Calculated results with some random noise added

Within approximate HSE06, the La_Zr-Y_Zr complex in monoclinic ZrO2 in P21/c (remark: the host may rearrange around La_Zr–Y_Zr(+1); the host may rearrange around La_Zr(+1)) is found to have a pair binding energy at total charge +1 of 0.79 eV.
Within approximate HSE06, O at a site normally held by P directly beside the S-on-P substitution in zinc-blende InP (remark: the host may rearrange around O_P–S_P(0)) is found to have a reaction energy gain for O_P(0) + S_P(+1) + e⁻ → O_P–S_P(0) of 0.33 eV.
Within approximate HSE06, As on the Ge sublattice as a nearest neighbour of S on the Ge sublattice in germanium (remark: at or just beyond a band edge in HSE06) is found to have a transition level below conduction band (+1/-1) of -0.02 eV.
Within approximate HSE06, the first-neighbour pair formed by S on the Si sublattice and the S_Si substitutional defect in diamond cubic Si in Fd-3m is found to have a charge-neutral pair binding energy of 1.86 eV.